Properties predicted by machine learning for materials that may not exist (not simulated directly):

Within ML-HSE06, Li2FeO2(110) (space group P4_2/nmc) (from the bulk band edges) is found to have a valence band maximum below the vacuum level of 3.9 eV.

The (110) surface of MgCd2O2S (space group Cmc21) (from the bulk band edges) was studied in ML-HSE06, where its valence band maximum below the vacuum level equals 6.8 eV.

Na2Cu2TeO6(001) (space group C2/m) (from the bulk band edges) was studied in ML-HSE06, where its valence band maximum below the vacuum level equals 4.1 eV.

Within ML-HSE06, Cu2Nb2O7(11-1) (space group C2/c) (from the bulk band edges) is found to have a valence band maximum below the vacuum level of 8.3 eV.

Within ML-r2SCAN, TbBi2O4I(101) (space group P4/mmm) (from the bulk band edges) (remark: 4f levels left out) is found to have a valence band maximum below the vacuum level of 5.5 eV.

ZnSnSb2(101) (space group I-42d) (from the bulk band edges) was studied in ML-r²SCAN+rVV10, where its valence band maximum below the vacuum level equals 4.3 eV.

Within ML-r2SCAN, Sr2Zn3As2O2(105) (space group I4/mmm) (from the bulk band edges) is found to have a valence band maximum below the vacuum level of 3.7 eV.

Within ML-HSE06, Bi2OS2(102) (space group P4/nmm) (from the bulk band edges) is found to have a valence band maximum below the vacuum level of 5.2 eV.